Machine-learning estimates, not calculations

compound & method & remark & work of separation [J/m²] \\
\hline
I-43m Li3NbO4(110) on P4mm BaTiO3(110) & ML-estimated r2SCAN+rVV10 & - & 0.88 \\
hexagonal Mn₅Ge₃(101̄0)/pyrite-type CuS₂(110) interface & ML-estimated r2SCAN+rVV10 & - & 2.2 \\
C15 YPt₂(111)/tetragonal BiOCl(001) interface & ML-estimated r2SCAN+rVV10 & this method failed a lab check: work of separation & 1.13 \\
anti-ThCr2Si2-type Gd₂BiO₂(001)/cubic TbHg(111) interface & ML-estimated r2SCAN+rVV10 & - & 2.4 \\
cubic CoSi₂(111)/hexagonal ZnO(0001)A interface & ML-estimated r2SCAN+rVV10 & this method failed a lab check: work of separation & 2.44 \\
I4/mcm Hf2Si(211) on Fd-3m ScNi2(110) & ML-estimated r2SCAN+rVV10 & - & 4.03 \\
C2/c Pd5B2(100) on Im-3m Ta(100) & ML-estimated r2SCAN+rVV10 & - & 4.73 \\
cubic ErSb(100)/TiSi₂(001) (Cmcm) interface & ML-estimated r2SCAN+rVV10 & - & 1.33 \\